Machine-learning estimates, not calculations

Crystal & Theory & Remark & Result \\
\hline
cubic Pd$_{3}$Sn(111) with a tetragonal In(110) overlayer & surrogate r2SCAN+rVV10 & - & work of separation per unit area 2.31 J m⁻² \\
cubic Sc$_{3}$InN(100) with a hexagonal Dy(0001) overlayer & surrogate r2SCAN+rVV10 & - & work of separation per unit area 2.24 J m⁻² \\
orthorhombic AlInN$_{2}$(010) [wurtzite (10-10)] with a tetragonal MoSi$_{2}$(001) overlayer & surrogate r2SCAN+rVV10 & this method failed a lab check: work of separation & work of separation per unit area 2.84 J m⁻² \\
rhombohedral Bi(01-12) with a cubic PrPt$_{2}$(110) overlayer & surrogate r2SCAN+rVV10 & - & work of separation per unit area 1.69 J m⁻² \\
monoclinic In$_{2}$Si$_{2}$O$_{7}$(110) with a cubic TbHg(110) overlayer & surrogate r2SCAN+rVV10 & this method failed a lab check: work of separation & work of separation per unit area 2.64 J m⁻² \\
Pm-3m BaNbO3(111) on P-3m1 Sb2Te(0001) & surrogate r2SCAN+rVV10 & - & work of separation per unit area 1.6 J m⁻² \\
cubic SiGe(110) with a rhombohedral NdAlO$_{3}$(10-14) overlayer & surrogate r2SCAN+rVV10 & - & work of separation per unit area 1.61 J m⁻² \\
orthorhombic BaTiO$_{3}$(100) with an orthorhombic Ru$_{5}$Si$_{3}$(100) overlayer & surrogate r2SCAN+rVV10 & this method failed a lab check: work of separation & work of separation per unit area 2.02 J m⁻² \\
cubic TaN(100) with a cubic V(110) overlayer & surrogate r2SCAN+rVV10 & - & work of separation per unit area 4.08 J m⁻² \\
orthorhombic BaTiO$_{3}$(100) with a tetragonal YB$_{4}$(110) overlayer & surrogate r2SCAN+rVV10 & this method failed a lab check: work of separation & work of separation per unit area 2.68 J m⁻² \\
orthorhombic Ba$_{2}$ZnSb$_{2}$(010) with a rhombohedral LiPb(11-20) overlayer & surrogate r2SCAN+rVV10 & this method failed a lab check: work of separation & work of separation per unit area 0.63 J m⁻² \\
hexagonal MgB$_{2}$(10-11) with a tetragonal NbIr(100) overlayer & surrogate r2SCAN+rVV10 & - & work of separation per unit area 4.11 J m⁻² \\
interface between CuAu(101) and Zr-terminated SrZrO$_{3}$(101) (orthorhombic perovskite type) & surrogate r2SCAN+rVV10 & this method failed a lab check: a work of adhesion's change between two substrates & interface separation energy 0.95 J m⁻² \\
cubic Fe(110) with a hexagonal NbN(10-10) overlayer & surrogate r2SCAN+rVV10 & - & work of separation per unit area 3.4 J m⁻² \\
tetragonal Ta$_{2}$Ni(110) with an orthorhombic TiGe$_{2}$(010) overlayer & surrogate r2SCAN+rVV10 & - & work of separation per unit area 4.43 J m⁻² \\
P63/mmc Nb2AlC(0001) on I4/mcm Mo2B(211) & surrogate r2SCAN+rVV10 & - & work of separation per unit area 5.53 J m⁻² \\
interface between Ga(010) and BN(110) (zinc blende structure) & surrogate r2SCAN+rVV10 & this method failed its lab check & interface separation energy 0.76 J m⁻² \\
cubic MgO(100) with a cubic PbTe(100) overlayer & surrogate r2SCAN+rVV10 & - & work of separation per unit area 0.38 J m⁻² \\
orthorhombic SrH$_{2}$(100) with an orthorhombic Li$_{2}$PdO$_{2}$(001) overlayer & surrogate r2SCAN+rVV10 & - & work of separation per unit area 0.95 J m⁻² \\
cubic LiGa(110) with a hexagonal Ti(0001) overlayer & surrogate r2SCAN+rVV10 & - & work of separation per unit area 2.74 J m⁻² \\
InSe(0001) [P-6m2] with a cubic Pt(100) overlayer & surrogate r2SCAN+rVV10 & this method failed a lab check: work of separation & work of separation per unit area 1.21 J m⁻² \\
orthorhombic GeF$_{2}$(101) with a tetragonal HfO$_{2}$(100) overlayer & surrogate r2SCAN+rVV10 & - & work of separation per unit area 1.47 J m⁻² \\
hexagonal WS$_{2}$(0001) with a cubic Ir(100) overlayer & surrogate r2SCAN+rVV10 & this method failed a lab check: work of separation & work of separation per unit area 1.66 J m⁻² \\
cubic TbMg(110)/tetragonal copper zinc germanium sulfide (001) stack & surrogate r2SCAN+rVV10 & this method failed a lab check: work of separation & work of separation per unit area 2.5 J m⁻² \\
interface between W(110) and VN(110) (rock salt type) & surrogate r2SCAN+rVV10 & this method has passed no lab check, and failed one on pairs that react & interface separation energy 4.5 J m⁻² \\
P63/mmc Ta4AlC3(0001) on P63/mmc Co(0001) & surrogate r2SCAN+rVV10 & - & work of separation per unit area 4.96 J m⁻² \\
rhombohedral Sr$_{3}$V$_{2}$O$_{8}$(0001) with a tetragonal TaO$_{2}$(101) overlayer & surrogate r2SCAN+rVV10 & this method failed a lab check: work of separation & work of separation per unit area 1.47 J m⁻² \\
P4/mbm RbAlF4(001) on Cmcm Ca3VN3(100) & surrogate r2SCAN+rVV10 & - & work of separation per unit area 0.4 J m⁻² \\
cubic Ag$_{2}$O(100) with a hexagonal Cr$_{2}$AlC(0001) overlayer & surrogate r2SCAN+rVV10 & this method failed a lab check: work of separation & work of separation per unit area 4.5 J m⁻² \\
tetragonal FeNi(101) with a hexagonal MoN(10-11) overlayer & surrogate r2SCAN+rVV10 & - & work of separation per unit area 3.63 J m⁻² \\
trigonal Nd$_{2}$O$_{2}$Se(01-11) with a monoclinic ZrTe$_{3}$(001) overlayer & surrogate r2SCAN+rVV10 & this method failed a lab check: work of separation & work of separation per unit area 0.52 J m⁻² \\
orthorhombic PtGe$_{2}$(010) with a tetragonal Zr$_{2}$Si(001) overlayer & surrogate r2SCAN+rVV10 & - & work of separation per unit area 3.36 J m⁻² \\